Neural-network predictions for real and hypothetical materials (not calculations).

TiTaZn (Imma) | ML-r²SCAN | elastic constant (C44) 81.0 GPa
Ti3V2Al3 (R-3m) | ML-r²SCAN | lowest plasma frequency 1.57 eV
VMnCo4Ge2 (Amm2) | ML-r²SCAN | least unscreened plasma energy over polarisations 2.22 eV
IrSc2S4 (C2/c) | ML-r²SCAN | magnon bandwidth 82 meV
SrGe3Pd (P2_1/m) | ML-r²SCAN | states at Fermi level 0.324 per eV per atom
ScSe(100) [Fm-3m] contact on CaO(100) [Fm-3m], coincidence cell 2 | ML-r2SCAN+rVV10 with HSE06 band edges (remark: this method failed a lab check) | hole barrier 3.99 eV
ZrFe2Si2 (P-3m1) | ML-r²SCAN | vibrational free energy (600 K) -91 meV/atom
Ba2CdP2 (Cmc2_1), H interstitial defect (H(i)) | ML-r2SCAN+rVV10 with HSE06 band edges (remark: further charges may be stable) | transition level below conduction band (0/-1) 0.30 eV